Provenance: each value below was estimated by a machine-learned model emulating the named method, and none was calculated or measured. Some random noise has been added.

As for a single W interstitial attached to a vacancy with one Sn on neighbouring lattice sites in silicon, the capture energy (drop in energy on adding one neutral interstitial to the neutral cluster) with ML-predicted HSE06 comes out at 2.5 eV.
The table lists the ML-predicted r2SCAN interface segregation energy for the Mo interstitial at the interface of Y5Ge3 (Mn5Si3 type) on Ge(111) (remark: an idealized interface) as -3.38 eV.
Within ML-predicted HSE06, the capture energy (drop in energy on adding one neutral interstitial to the neutral cluster) for the N interstitial trapped by the vacancy-dopant cluster N4V in Si (Fd-3m) comes to about 1.5 eV.
According to ML-predicted HSE06, the binding energy (neutral pair relative to its separate neutral parts, positive if bound) for the first-neighbour pair formed by Pt on the B sublattice and one Fe atom in an interstitial position in BN (P63/mmc) equals about 2.6 eV.
Checked the ML-predicted HSE06 binding energy (energy released when two neutral defects form a neutral pair) for an extra F atom between lattice sites next to Mg on the Si sublattice in SiGe and got 1.22 eV.
The binding energy (cost of moving the two defects far apart, all species neutral) obtained with ML-predicted HSE06 for a defect pair in SiGe, ordered as zinc blende (the real alloy is random) with Sb substituting for Si next to one Al atom in place of a host Si atom is about 1.5 eV.
With ML-predicted r2SCAN, the segregation energy (best interface site versus semiconductor bulk, negative values favour pile-up) for Sn on Si(110) with one S atom in place of a host Si atom at the interface (remark: an idealized interface) is about -1.98 eV.
For a system consisting of Hf-ended aluminium diboride-type HfB2(0001) covered first with 5.0e14 O atoms per square centimetre and then with Ru(0001) (remark: not checked against measurements), the ML-predicted r2SCAN separation energy per unit area (after relaxation, impurity kept on the side that minimizes the energy) is 2.4 J/m².
Note on a vacancy whose nearest neighbours include three Bi in silicon after capturing a single H interstitial: interstitial trapping energy (energy before capture minus energy after, neutral charge states throughout) with ML-predicted HSE06 is 2.3 eV.
The ML-predicted r2SCAN interfacial segregation energy (energy at the preferred interface site, taking the semiconductor interior as zero) for substitutional Ge at the interface of ScGe (CrB type) on Si(110) (remark: an idealized interface) is -0.5 eV.
